Values estimated by a neural network (not calculations).

Er₂O₂Se(0001) [P3̄m1]/MnPt(101) [P4/mmm] stack / ML-r2SCAN+rVV10 (remark: this method failed a lab check) / work of separation: 1.62 J/m²
Cr₃Ge/Ga₂AsSb(001) interface / ML-r²SCAN / interface energy: 1.68 J/m²
CaO(100) [Fm3̄m]/Y₂SiO₅(101̄) [C2/c] stack / ML-r2SCAN+rVV10 (remark: this method failed a lab check) / work of separation: 0.94 J/m²
NiIr2Sn3 (Cmmm), (201) surface / ML-r²SCAN / adsorption energy of F by r2SCAN: -0.47 eV
Zr₃In/GaN(0001) interface / ML-r²SCAN / interface energy: -1.86 J/m²
Bi₃Nb₂Sb₃O₁₄ (R3̄m, no. 166) / ML-r2SCAN+U / hole mass: 2.21 m_e
CuMg2AlSe4 (I-42m), V on Al's site / ML-HSE06 (remark: further charges may be stable) / transition level above valence band (0/-1): 2.10 eV
SnGeS2 (Pmc21), (111) surface / ML-r2SCAN+rVV10 / surface energy: 0.44 J/m²
Bi₂Si₃O₉ (P6₃/m, no. 176), Sb_Si defect, in the growth that favours it most / ML-r2SCAN with HSE06 band edges (remark: further charges may be stable) / formation energy with Fermi level in mid gap: 1.45 eV
La₈GeSe₁₇S₂ (P2₁/c, no. 14) / ML-r2SCAN+rVV10 / hole mass: 0.92 m_e
Al9Mo2Rh3S23 (R-3) / ML-r²SCAN / formation energy: -0.96 eV per atom
Fm-3m KF(100) on C2/c Y2GeO5(110) / ML-r2SCAN+rVV10 (remark: this method failed a lab check) / work of separation: 0.60 J/m²
strontium molybdate(VI) (P2₁/c, no. 14), N_O defect / ML-r2SCAN with HSE06 band edges (remark: further charges may be stable) / transition level above valence band (0/-1): 2.56 eV
Bi₂CuVO₇ (P1̄, no. 2) / ML-r2SCAN+U / shear modulus: 34.7 GPa
distrontium copper trioxide (Immm, no. 71), oxygen vacancy (v_O) diffusion, ion charge: -2, path: the easiest / ML-r2SCAN on a learned potential's paths / migration barrier: 1.16 eV
interface of Zn₀.₆₈₇₅Cd₀.₃₁₂₅S with GaAs, (001) orientation, at the in-plane lattice constant of GaAs / ML-HSE06 + spin-orbit coupling (remark: this method failed a lab check) / hole barrier from the first layer into the second: -1.42 eV
InSnS (C2/m, no. 12), v_S defect / ML-r2SCAN+rVV10 with HSE06 band edges (remark: further charges may be stable) / transition level above valence band (0/-1): 0.50 eV
amorphous 57.5Al₂O₃-42.5PbO (mol%) / ML-r²SCAN (remark: a learned potential made the glass) / static dielectric constant: 11.7
Al₈Ga₂AgN₃O₁₉ (C2/c, no. 15) / ML-HSE06 / predicted band gap: 3.16 eV
Pmmn RuB2(110) on Pnma MoO3(100) / ML-r2SCAN+rVV10 with HSE06 band edges (remark: this method failed a lab check) / electron barrier: 0.24 eV
Pt(Zr) alloy at 800 K / ML-r²SCAN / free energy of segregation to grain boundaries: -0.15 eV
Lu₃CuCaS₇ (P6₃, no. 173), Sr_Ca defect / ML-HSE06 (remark: further charges may be stable) / transition level above valence band (+1/0): 0.01 eV
V4As3 on Ge(110) / ML-r2SCAN with HSE06 band edges (remark: this method failed a lab check) / electron barrier: 0.62 eV
zirconium tungstate (P3̄m1, no. 164) / ML-r2SCAN+rVV10 / predicted band gap: 4.04 eV
Ag₃Sn(100) [Pmmn]/TlInS₂(0001) [P6₃/mmc] / ML-r2SCAN+rVV10 with HSE06 band edges (remark: this method failed a lab check) / electron barrier: 0.20 eV
In0.6875Al0.3125As0.1875P0.8125/ZnSe0.25Te0.75 on InP(001) / ML-HSE06 + spin-orbit coupling (remark: this method failed a lab check) / hole barrier from the first layer into the second: -0.34 eV
Ga₈SbAs₇ (F4̄3m, no. 216), Fe_Ga defect, in the growth that favours it most / ML-r2SCAN with HSE06 band edges (remark: further charges may be stable) / formation energy with Fermi level in mid gap: 1.00 eV
ZrSiS–PdS₂ monolayer interface / ML-r2SCAN+rVV10 / unrelaxed work of separation: 0.29 J/m²
Ca₃Au₂Bi₂ (Cmmm, no. 65), v_Bi× defect, Bi-rich / ML-r²SCAN / formation energy: 1.30 eV
interface of GaAs₀.₈₇₅P₀.₁₂₅ with Al₀.₆₈₇₅Ga₀.₃₁₂₅As₀.₅₆₂₅P₀.₄₃₇₅, (001) orientation, at the in-plane lattice constant of GaAs / ML-HSE06 + spin-orbit coupling (remark: this method failed a lab check) / electron barrier from the first layer into the second: -0.02 eV
Ti₂Be₁₅Co₄Ni₉Ru₄ (R3̄m, no. 166) / ML-PBEsol / shear modulus: 118 GPa
Fe5B2Bi (I4/mcm) / ML-r²SCAN / predicted band gap: 0.00 eV